Estimated by a model fitted to DFT

The Fe_Al–Cu_i pair in α-Al2O3 was studied in ML-estimated HSE06, where its binding energy of the complex (Fermi energy at the valence band edge, positive if bound) equals -1.5 eV. The Al_Hf–Mn_i pair in HfO4Zr (Pc, monoclinic) (ordered alloy phase) was studied in ML-HSE06, where its binding energy of the complex ((Al_Hf-Mn_i)′′′ formed from Al_Hf′ + Mn_i′′, positive if bound) equals 0.2 eV. Within ML-HSE06, the Li_Mg–N_O pair in MgO is found to have a binding energy of the complex ((Li_Mg-N_O)^••• formed from Li_Mg^× + N_O^•••, positive if bound) of 2.63 eV. Within surrogate HSE06, the B_Ge–Pt_Si pair in zinc-blende GeSi (ordered alloy phase) is found to have a binding energy of the complex ((B_Ge-Pt_Si)^× formed from B_Ge′ + Pt_Si^•, positive if bound) of 0.37 eV. The Br_S–Zr_Zn pair in zinc-blende SZn was studied in ML-HSE06, where its binding energy of the complex (Fermi energy at mid-gap, positive if bound) equals -0.74 eV. Within estimated HSE06, Zr on Ti's site next to a vacancy of Ti in anatase TiO2 (I41/amd) is found to have a binding energy of the complex ((Zr_Ti-V_Ti)^× formed from Zr_Ti^× + V_Ti^×, positive if bound) of 0.15 eV. A Ga monovacancy adjacent to a vanadium interstitial in GaN was studied in ML-predicted HSE06, where its binding energy of the complex (Fermi energy at mid-gap, positive if bound) equals 5.24 eV. The Pd_Si–Fe_i pair in 4H-CSi (P63mc, hexagonal) was studied in ML-predicted HSE06, where its binding energy of the complex ((Pd_Si-Fe_i)^• formed from Pd_Si^× + Fe_i^•, positive if bound) equals 1.23 eV. Within ML-estimated HSE06, the C_Si–Zr_Si pair in beta-N4Si3 is found to have a binding energy of the complex (neutral defects, positive if bound) of 0.73 eV. The Mo_Ga–Ni_i pair in β-Ga2O3 (C2/m, monoclinic) was studied in estimated HSE06, where its binding energy of the complex (neutral defects, positive if bound) equals 0.36 eV. In on Ga's site next to Sr on Ga's site in zinc-blende GaP (F-43m) was studied in ML-estimated HSE06, where its binding energy of the complex (neutral defects, positive if bound) equals 0.04 eV. Mn on Al's site next to Sn on Al's site in wurtzite AlN (P63mc) was studied in estimated HSE06, where its binding energy of the complex ((Mn_Al-Sn_Al)^• formed from Mn_Al^× + Sn_Al^•, positive if bound) equals 0.09 eV. Within surrogate HSE06, the Al_Hf–V_Hf pair in o-HfO2 (Pca21, orthorhombic) is found to have a binding energy of the complex ((Al_Hf-V_Hf)′ formed from Al_Hf′ + V_Hf^×, positive if bound) of 0.91 eV. The Cd_Si–Cu_i pair in Si was studied in estimated HSE06, where its binding energy of the complex (Fermi energy at the valence band edge, positive if bound) equals 0.56 eV. Within estimated HSE06, the Si_As–Zn_Ga pair in CuAu-type As2GaIn (ordered alloy phase) is found to have a binding energy of the complex ((Si_As-Zn_Ga)^× formed from Si_As′ + Zn_Ga′ + 2 h⁺, positive if bound) of 0.03 eV. Mg on Sn's site next to N on O's site in rutile SnO2 (P42/mnm) was studied in ML-HSE06, where its binding energy of the complex ((Mg_Sn-N_O)^• formed from Mg_Sn^• + N_O^×, positive if bound) equals 3.16 eV.